Surrogate-model predictions

orthorhombic Ag3Sn(100) on an orthorhombic Pd3Te2(021) substrate by ML-predicted r²SCAN+rVV10 → work of separation 1.6 J/m²
trigonal MgBr2(0001) on a monoclinic Ga2Se3(010) substrate by ML-predicted r²SCAN+rVV10 → work of separation 0.2 J/m²
face-centered cubic Au(100) on a cubic Pd3Sn(111) substrate by ML-predicted r²SCAN+rVV10 → work of separation 2.6 J/m²
Pm-3m LiTl(111) on R-3m PtCoO2(0001) by ML-predicted r²SCAN+rVV10 → work of separation 3.8 J/m²
trigonal Li2CeP2(10-11) on a monoclinic V2O5(001) substrate by ML-predicted r²SCAN+rVV10 → work of separation 0.9 J/m²
P-6m2 LiPd(10-10) on Pm-3m ScPt3(100) by ML-predicted r²SCAN+rVV10 → work of separation 3.4 J/m²
Fm-3m CeO2(111) on P-3m1 SnS2(0001) by ML-predicted r²SCAN+rVV10 → work of separation 0.5 J/m²
P4/nmm LaCuOS(102) on Fd-3m Ge(100) by ML-predicted r²SCAN+rVV10 → work of separation 1 J/m²
FeSi-type PdGa(100) on a trigonal Nd2O2S(0001) substrate by ML-predicted r²SCAN+rVV10 (remark: this method failed a lab check: work of separation) → work of separation 1 J/m²
hexagonal BeO(0001)B on an orthorhombic Si2N2O(100) substrate by ML-predicted r²SCAN+rVV10 → work of separation 4.1 J/m²
Pm-3m ScRh3(110) on P21/m HfSe3(001) by ML-predicted r²SCAN+rVV10 (remark: this method failed a lab check: work of separation) → work of separation 2.3 J/m²
β-BaO2H2(001) on a rhombohedral La2GeI2(0001) substrate by ML-predicted r²SCAN+rVV10 → work of separation 0.3 J/m²